ML estimates for materials that may not exist (not calculations).

We ran ML-r2SCAN+rVV10 on GeAsSe(001) on top of ruthenium diboride (110) (remark: this method failed a lab check) and found that its work of separation is 0.90 J/m².

We ran ML-r2SCAN+rVV10 with HSE06 band edges on tungsten disilicide (001)/bismuth phosphate (0001) (remark: this method failed a lab check) and found that its electron barrier is 1.92 eV.

We ran ML-r2SCAN on hexagonal Mn5BeY3 in P-62m and found that its estimated band gap is 0.00 eV.

When triclinic Na3K2B3 in P-1 is calculated with ML-r2SCAN, the bulk modulus is 11.4 GPa.

We ran ML-r2SCAN on rhombohedral TmH3Ti3O6 in R3m (remark: without LO-TO splitting) and found that its highest zone-center phonon frequency is 1986 cm-1.

We ran ML-HSE06 on triclinic MoTa3Y12O27N in P1 and found that its estimated band gap is 3.39 eV.

When N on O's site in MgGeO3 in Pbca (in the growth that favours it most) is calculated with ML-r2SCAN with HSE06 band edges (remark: further charges may be stable), the formation energy with Fermi level in mid gap is 2.71 eV.

We ran ML-r2SCAN on monoclinic Zr3ScY2N6 in C2/m and found that its shear modulus is 162 GPa.

We ran ML-r2SCAN+rVV10 on rhombohedral Mg3Te2Se in R-3m and found that its estimated band gap is 1.52 eV.

We ran ML-r2SCAN with HSE06 band edges on PdGa/aluminum phosphide (110) (remark: this method failed a lab check) and found that its electron barrier is 0.94 eV.

We ran ML-r2SCAN+rVV10 on iridium triphosphide (100) on top of Na2PtO2(001) (remark: this method failed a lab check) and found that its work of separation is 0.72 J/m².

We ran ML-HSE06 + spin-orbit coupling on the In0.0625Al0.3125Ga0.625Sb/In0.625Al0.1875Ga0.1875As0.125Sb0.875 heterojunction (substrate: GaSb(001)) (remark: this method failed a lab check) and found that its electron barrier from the first layer into the second is -0.37 eV.

When monoclinic Er3NdS6 in P21/m is calculated with ML-r2SCAN, the hole mass is 0.73 m_e.

When orthorhombic Pd2MgLi3 in Pmm2 is calculated with ML-r2SCAN, the formation energy is -0.40 eV/atom.

When orthorhombic Ta10MgBa4O30 in Imm2 is calculated with ML-r2SCAN, the formation energy is -3.24 eV/atom.

We ran ML-r2SCAN on monoclinic C7H13NO4 in Pc and found that its electronic permittivity by r2SCAN is 2.39.

When a vacancy on the S sublattice in monoclinic ZrRh2S5 in C2/m is calculated with ML-r2SCAN+rVV10 with HSE06 band edges (remark: further charges may be stable), the transition level above valence band (0/-1) is 0.91 eV.

We ran ML-r2SCAN on monoclinic VO5I in Cc (remark: without LO-TO splitting) and found that its highest zone-center phonon frequency is 964 cm-1.

When EuCuSn2 in Cmcm is calculated with ML-PBEsol, the phonon-limited resistivity at 300 K is 32.8 μΩ cm.

When a neutral vacancy on the O sublattice in monoclinic Mo2In5O12 in C2/m (O-rich growth conditions) is calculated with ML-r2SCAN, the formation energy is 3.66 eV.

We ran ML-r2SCAN on triclinic NdOCl in P1 and found that its static dielectric constant is 12.7.

We ran ML-HSE06 on monoclinic SnBa3SeS3 in Cm and found that its estimated band gap is 1.79 eV.

We ran ML-r2SCAN on a learned potential's paths on vacancy-mediated Sr self-diffusion in tetragonal Ta2SrO6 in P-421c (ion charge: 2, path: the easiest) and found that its migration barrier is 3.47 eV.

When monoclinic PdLa2Sb2(11-1) surface in C2/m is calculated with ML-r2SCAN+rVV10, the surface energy is 0.96 J/m2.

When the calcium stannate/SrZr0.5Ti0.5O3 heterojunction (substrate: Sr0.5Pb0.5Zr0.25Ti0.75O3(001)) is calculated with an ML model of a dielectric-dependent hybrid + spin-orbit coupling (remark: this method failed a lab check), the hole barrier from the first layer into the second is -0.58 eV.

We ran ML-r2SCAN on triclinic Zn7YO16 in P1 and found that its bulk modulus is 122 GPa.

When a neutral vacancy on the U sublattice in tetragonal UZnNa2F8 in I-4m2 (U-rich growth conditions) is calculated with ML-r2SCAN+U, the formation energy is 12.84 eV.

When orthorhombic Th3C3N in Cmcm is calculated with ML-PBEsol, the bulk modulus is 162 GPa.

We ran ML-r2SCAN+rVV10 on monoclinic Y4Te3Se2S2 in C2/m and found that its estimated band gap is 1.57 eV.

When orthorhombic CsBr·2H2O in Pmc21 is calculated with ML-r2SCAN+rVV10, the hole mass is 5.7 m_e.

When vacancy-mediated O self-diffusion in rhombohedral Al2Ca3O6 in R3c (ion charge: -2, path: the easiest) is calculated with ML-HSE06 on a learned potential's paths, the migration barrier is 0.50 eV.

We ran ML-r2SCAN+rVV10 on ruthenium dioxide (100) on top of 4H silicon carbide (11-20) (remark: this method failed a lab check) and found that its work of separation is 3.56 J/m².